Values estimated by a neural network for real and hypothetical materials (not first-principles results):

When Ba2Ag2Pt (Immm) is calculated with ML-DFT (r2SCAN), the maximum plasma frequency is 4.00 eV. When CaZr2Ir2Pd9Au (P4/mmm) is calculated with ML-DFT (r2SCAN), the maximum plasma frequency is 3.96 eV. When Tc3CuInV2Al3 (P-1, No. 2) is calculated with ML-DFT (r2SCAN), the maximum plasma frequency is 2.92 eV. We ran ML-DFT (r2SCAN) on HfPd6In (P1) and found that its maximum plasma frequency is 4.03 eV. When intermetallic Y2Rh3In5 (P-4m2, No. 115) is calculated with ML-DFT (r2SCAN), the maximum plasma frequency is 3.99 eV. We ran ML-r2SCAN+rVV10 on nickel zirconium selenide (NiZrSe4) (C2/m, No. 12) and found that its maximum plasma frequency is 2.33 eV. We ran ML-r2SCAN+rVV10 on barium strontium magnesium arsenide (BaSr6MgAs5) (P-6m2, No. 187) and found that its maximum plasma frequency is 1.59 eV. We ran ML-DFT (r2SCAN) on titanium iron nitride (Ti6Fe2N) (Pnnm, No. 58) and found that its maximum plasma frequency is 2.16 eV.